Crystal; Symmetry; Case; Functional; Remark; Result
Sr₄Bi₃RhAu₈(112̄2) surface; No. 156; -; ML-DFT (r2SCAN); -; surface energy 0.63 J/m2
Be₂Te₇Cl₆; No. 58; O_Cl defect; ML-hybrid DFT (HSE06); further charges may be stable; transition level above valence band (0/-1) 0.54 eV
Ce7Nb6N4; P63/mmc; -; ML-DFT (r2SCAN); -; shear modulus 47.3 GPa
Sr2MnZn14Se3S14; P3; -; ML-r2SCAN, without spin-orbit coupling, over all directions; -; electron effective mass 0.250 m_e
orthorhombic Sb₂S₃ (100) contacted by cubic TaC (100); -; -; ML-r2SCAN+rVV10 with HSE06 band edges; this method failed a lab check; electron barrier 0.19 eV
Sr₆Mg₁₅Zn₈Cu₁₄; No. 15; magnesium diffusion via vacancies, path: the easiest; ML-r2SCAN on a learned potential's paths; -; migration barrier 0.68 eV
amorphous 22.7Al₂O₃-40.5MgO-24.5SiO₂-12.3SrO (mol%); -; -; ML-DFT (r2SCAN); a learned potential made the glass; static dielectric constant 8.4
W2Ir5Pd; Amm2; -; ML-DFT (r2SCAN); -; resistivity at 300 K 28.9 μΩ cm